Machine-learning estimates, not calculations

ML-estimated r2SCAN+rVV10 gives an orthorhombic YCrO3(110)/antifluorite K2S(111) stack an interfacial work of separation of 1.13 J m⁻².
ML-estimated r2SCAN+rVV10 predicts that Cmcm YGe(010) on P4/mmm CuAu(110) has an interfacial work of separation of 2.47 J m⁻².
ML-estimated r2SCAN+rVV10 predicts that a cubic ScAl3(100)/tetragonal Bi2O2Se(101) stack (remark: this method failed a lab check: work of separation) has an interfacial work of separation of 1.28 J m⁻².
ML-estimated r2SCAN+rVV10 predicts that Fm-3m Cu(111) on P63mc PbI2(0001) (remark: this method failed a lab check: work of separation) has an interfacial work of separation of 0.42 J m⁻².
ML-estimated r2SCAN+rVV10 predicts that a cubic Fe(100)/L12 VRh3(110) stack has an interfacial work of separation of 4.45 J m⁻².
ML-estimated r2SCAN+rVV10 gives a marcasite-type NiSb2(010)/rhombohedral Ga2O3(01-12) stack (remark: this method failed a lab check: work of separation) an interfacial work of separation of 0.68 J m⁻².
ML-estimated r2SCAN+rVV10 predicts that a cubic PbS(110)/cubic CdSe(100) stack has an interfacial work of separation of 0.63 J m⁻².
ML-estimated r2SCAN+rVV10 gives P63/mmc Pt2Si3(10-10) on C2/m AlNbO4(001) (remark: this method failed a lab check: work of separation) an interfacial work of separation of 0.71 J m⁻².
ML-estimated r2SCAN+rVV10 gives a trigonal ZrTe2(0001)/trigonal Hf2N2S(01-11) stack (remark: this method failed a lab check: work of separation) an interfacial work of separation of 0.31 J m⁻².
ML-estimated r2SCAN+rVV10 gives a face-centered cubic Al(100)/cubic LaPt2(110) stack an interfacial work of separation of 2.96 J m⁻².
ML-estimated r2SCAN+rVV10 predicts that an orthorhombic Na2PtO2(001)/SiC(100) (F-43m) stack has an interfacial work of separation of 1.56 J m⁻².
ML-estimated r2SCAN+rVV10 gives Pm-3m TmMg(110) on P-43m Cu3TaS4(110) (remark: this method failed a lab check: work of separation) an interfacial work of separation of 2.05 J m⁻².
ML-estimated r2SCAN+rVV10 gives the interface between Rh(001) and N-terminated Ta2N(11−21) (remark: this method has passed no lab check, and failed one on pairs that react) an interfacial work of separation of 3.82 J m⁻².
ML-estimated r2SCAN+rVV10 gives a pyrite CuS2(100)/cubic YZn(100) stack an interfacial work of separation of 4.99 J m⁻².
ML-estimated r2SCAN+rVV10 gives the interface between W(110) and KMgF3(110) (remark: this method failed a lab check: a work of adhesion's change between two substrates) an interfacial work of separation of 0.73 J m⁻².
ML-estimated r2SCAN+rVV10 gives an orthorhombic BaPd(111)/orthorhombic YGe3(010) stack an interfacial work of separation of 1.98 J m⁻².